At the ML-r2SCAN+rVV10 with HSE06 band edges level, P6₃/mmc WS₂(0001) covered by R-3m KLaO₂(0001) shows a valence offset (film less substrate) of 0.50 eV.

At the ML-r2SCAN+rVV10 with HSE06 band edges level, R-3m Bi2Se3(0001) on Pmc21 AlGaN2(110) [wurtzite (10-10)] shows a valence offset (film less substrate) of 0.60 eV.

At the ML-r2SCAN+rVV10 with HSE06 band edges level, Fmmm Cs2P3(111) on Pnma GeSe(100) shows a valence offset (film less substrate) of 0.94 eV.

According to ML-r2SCAN+rVV10 with HSE06 band edges, Pnma MoO₃(100) covered by P6₃mc BeO(10-10) has a valence offset (film less substrate) of 1.44 eV.

At the ML-r2SCAN+rVV10 with HSE06 band edges level, P2₁/m TiS₃(10-1) covered by Pbcn MgNb₂O₆(100), coincidence cell 2 shows a valence offset (film less substrate) of -1.17 eV.

At the ML-r2SCAN+rVV10 with HSE06 band edges level, Pca2₁ Bi₂MoO₆(100) covered by Pmn2₁ Cu₂ZnSiS₄(010) shows a valence offset (film less substrate) of 2.07 eV.

According to ML-r2SCAN+rVV10 with HSE06 band edges, I-42d AgBSe₂(101) covered by F-43m TaRuSb(110) has a valence offset (film less substrate) of 0.53 eV.

According to ML-r2SCAN+rVV10 with HSE06 band edges, Fm-3m ZrO2(110) on C2/c SrSiO3(11-1) has a valence offset (film less substrate) of 1.22 eV.